Machine-learning estimates, not calculations

Task: estimate the surrogate HSE06 hybrid DFT result for the iodine–calcium complex (I<sub>O</sub>–Ca<sub>Hf</sub>) in o-hafnium(IV) oxide in Pca2<sub>1</sub>.
Answer: E<sub>b</sub> (E<sub>F</sub> = E<sub>v</sub> + E<sub>g</sub>/2, > 0 is attractive) 0.89 eV

Task: estimate the ML-estimated HSE06 hybrid DFT result for Al on Zn's site next to Y on In's site in InGaZnO4 in P2/m (an ordered alloy).
Answer: E<sub>b</sub> (p-type limit, E<sub>F</sub> = E<sub>v</sub>, > 0 is attractive) 0.02 eV

Task: estimate the surrogate HSE06 hybrid DFT result for the copper–molybdenum complex (Cu<sub>i</sub>–Mo<sub>Al</sub>) in sapphire (aluminum(III) oxide) (remark: shallow levels aren't counted).
Answer: (-1/-2) double acceptor level above the valence band 7.53 eV

Task: estimate the ML-estimated HSE06 hybrid DFT result for Ba on In's site next to P on In's site in zinc-blende InP in F-43m.
Answer: E<sub>b</sub> (neutral pair from neutral constituents, > 0 is attractive) 1.64 eV

Task: estimate the ML-r2SCAN meta-GGA result for palladium diffusing interstitially in zinc monosulfide in F-43m (zinc-blende, 2+ charge state).
Answer: migration barrier 0.83 eV

Q: What does ML-predicted HSE06 hybrid DFT give for the carbon–tin complex (C<sub>i</sub>–Sn<sub>Zr</sub>) in monoclinic zirconium(IV) oxide?
A: The E<sub>b</sub> (neutral pair from neutral constituents, > 0 is attractive) is 0.56 eV.

Task: estimate the surrogate HSE06 hybrid DFT result for Na on Si's site next to interstitial C in ZrSiO4 in I41/amd.
Answer: E<sub>b</sub> (neutral pair from neutral constituents, > 0 is attractive) 6.42 eV

Task: estimate the ML-r2SCAN meta-GGA result for diffusion of the Ga<sub>O</sub>-Va<sub>O</sub> complex in hafnium(IV) silicate in I4<sub>1</sub>/amd (zircon-type, 1- charge state).
Answer: migration barrier 3.54 eV

Q: What does ML-r2SCAN meta-GGA give for cobalt diffusing interstitially in germanium(IV) oxide in P4<sub>2</sub>/mnm (rutile, neutral charge state)?
A: The migration barrier is 0.33 eV.

Task: estimate the ML-estimated HSE06 hybrid DFT result for diffusion of the I<sub>As</sub>-Va<sub>As</sub> complex in gallium monoarsenide (3- charge state).
Answer: migration barrier 3.14 eV

Task: estimate the ML-predicted HSE06 hybrid DFT result for the tungsten–potassium complex (W<sub>Sn</sub>–K<sub>Sn</sub>) in alpha-tin(II) oxide in P4/nmm.
Answer: E<sub>b</sub> (neutral pair from neutral constituents, > 0 is attractive) 0.99 eV

Q: What does ML-predicted HSE06 hybrid DFT give for the copper–carbon complex (Cu<sub>i</sub>–C<sub>i</sub>) in α-beryllium monoxide?
A: The E<sub>b</sub> (C<sub>i</sub>[+2] + Cu<sub>i</sub>[+2] ⇌ (C<sub>i</sub>-Cu<sub>i</sub>)[+4], > 0 is attractive) is -2 eV.

Task: estimate the ML-estimated HSE06 hybrid DFT result for the iron–silicon complex (Fe<sub>i</sub>–Si<sub>N</sub>) in beta-trisilicon tetranitride in P6<sub>3</sub>/m.
Answer: E<sub>b</sub> (Si<sub>N</sub>[+1] + Fe<sub>i</sub>[+1] ⇌ (Si<sub>N</sub>-Fe<sub>i</sub>)[+2], > 0 is attractive) 0.44 eV

Q: What does ML-predicted HSE06 hybrid DFT give for the tungsten–sulfur complex (W<sub>Y</sub>–S<sub>O</sub>) in cubic yttrium sesquioxide?
A: The E<sub>b</sub> (S<sub>O</sub>[0] + W<sub>Y</sub>[-2] ⇌ (S<sub>O</sub>-W<sub>Y</sub>)[-2], > 0 is attractive) is 1.33 eV.

Task: estimate the ML-estimated HSE06 hybrid DFT result for N on C's site next to interstitial Cu in 4H-SiC in P63mc.
Answer: E<sub>b</sub> (n-type limit, E<sub>F</sub> = E<sub>c</sub>, > 0 is attractive) 1.1 eV

Q: What does surrogate HSE06 hybrid DFT give for the carbon–carbon complex (C<sub>O</sub>–C<sub>O</sub>) in zinc monoxide?
A: The E<sub>b</sub> (C<sub>O</sub>[+2] + C<sub>O</sub>[+2] ⇌ (C<sub>O</sub>-C<sub>O</sub>)[+4], > 0 is attractive) is 2.75 eV.

Q: What does estimated r2SCAN meta-GGA give for diffusion of the As<sub>W</sub>-Va<sub>W</sub> complex in wolfram?
A: The migration barrier is 2.09 eV.

Task: estimate the estimated HSE06 hybrid DFT result for the iron–sulfur complex (Fe<sub>i</sub>–S<sub>Ge</sub>) in germanium.
Answer: E<sub>b</sub> (n-type limit, E<sub>F</sub> = E<sub>c</sub>, > 0 is attractive) 0.87 eV

Task: estimate the estimated HSE06 hybrid DFT result for interstitial H next to interstitial N in wurtzite AlN in P63mc (remark: shallow levels aren't counted).
Answer: (+2/+1) double donor level below the conduction band 4.77 eV

Task: estimate the ML-HSE06 hybrid DFT result for Au on C's site next to B on C's site in C in Fd-3m.
Answer: E<sub>b</sub> (E<sub>F</sub> = E<sub>v</sub> + E<sub>g</sub>/2, > 0 is attractive) 0.62 eV

Q: What does estimated HSE06 hybrid DFT give for diffusion of the Cr<sub>Si</sub>-Va<sub>Si</sub> complex in elemental silicon (neutral charge state)?
A: The migration barrier is 1.67 eV.

Task: estimate the ML-predicted HSE06 hybrid DFT result for the silicon–sodium complex (Si<sub>Sn</sub>–Na<sub>Sn</sub>) in rutile tin(IV) oxide (remark: shallow levels aren't counted).
Answer: donor ionization energy (+1/0) 2.31 eV

Task: estimate the estimated HSE06 hybrid DFT result for diffusion of the S<sub>F</sub>-Va<sub>F</sub> complex in yttrium(III) fluoride in Pnma (orthorhombic, neutral charge state).
Answer: migration barrier 1.18 eV

Task: estimate the estimated r2SCAN meta-GGA result for Y migration by the interstitial mechanism in Si2N2O in Cmc21 (orthorhombic, charge +1).
Answer: migration barrier 0.94 eV

Task: estimate the ML-estimated HSE06 hybrid DFT result for the vacancy–sodium complex (Va<sub>O</sub>–Na<sub>Si</sub>) in quartz (silicon(IV) oxide) in P3<sub>2</sub>21 (remark: shallow levels aren't counted).
Answer: (+3/+1) transition level above the valence band 0.05 eV

Q: What does ML-estimated HSE06 hybrid DFT give for the niobium–carbon complex (Nb<sub>Ti</sub>–C<sub>O</sub>) in anatase titanium(IV) oxide in I4<sub>1</sub>/amd (remark: shallow levels aren't counted)?
A: The (+3/+2) triple donor level above the valence band is 2.99 eV.

Task: estimate the surrogate HSE06 hybrid DFT result for the carbon–nitrogen complex (C<sub>i</sub>–N<sub>As</sub>) in cubic boron monoarsenide in F-43m.
Answer: E<sub>b</sub> (n-type limit, E<sub>F</sub> = E<sub>c</sub>, > 0 is attractive) 1.85 eV

Q: What does ML-r2SCAN meta-GGA give for vanadium diffusing interstitially in tungsten(IV) sulfide in P6<sub>3</sub>/mmc (bulk 2H, 3+ charge state)?
A: The migration barrier is 1.41 eV.

Task: estimate the ML-HSE06 hybrid DFT result for the carbon–yttrium complex (C<sub>i</sub>–Y<sub>Ga</sub>) in gallium mononitride (remark: shallow levels aren't counted).
Answer: (+1/0) donor level above the valence band 1.85 eV

Task: estimate the ML-predicted r2SCAN meta-GGA result for gallium diffusing interstitially in lanthanum sesquioxide in P-3m1 (hexagonal, 1- charge state).
Answer: migration barrier 1.07 eV

Q: What does ML-HSE06 hybrid DFT give for the sulfur–magnesium complex (S<sub>O</sub>–Mg<sub>Cu</sub>) in cuprite (red copper oxide) (remark: shallow levels aren't counted)?
A: The (+1/0) donor level above the valence band is 1.56 eV.

Q: What does estimated HSE06 hybrid DFT give for the vacancy–beryllium complex (Va<sub>S</sub>–Be<sub>Mo</sub>) in molybdenite (moly disulfide) in P6<sub>3</sub>/mmc?
A: The E<sub>b</sub> (Be<sub>Mo</sub>[0] + Va<sub>S</sub>[0] ⇌ (Be<sub>Mo</sub>-Va<sub>S</sub>)[0], > 0 is attractive) is 1.69 eV.